Estimates for ideal, clean interfaces

{"formula": "trigonal Ti6O(10-10)/CsCl-type SmRh(100) interface", "xc": "ML-r2SCAN+rVV10", "ideal work of separation [J m⁻²]": 4.85}
{"formula": "hexagonal Ta2GaC(0001)/tetragonal Hf3Ge2(111) interface", "xc": "ML-r2SCAN+rVV10", "ideal work of separation [J m⁻²]": 4.13}
{"formula": "hexagonal Hf5Ge3(10-11)/cubic CoGa(110) interface", "xc": "ML-r2SCAN+rVV10", "ideal work of separation [J m⁻²]": 3.14}
{"formula": "orthorhombic ScGe2(021)/hexagonal YB2(10-10) interface", "xc": "ML-r2SCAN+rVV10", "ideal work of separation [J m⁻²]": 3.34}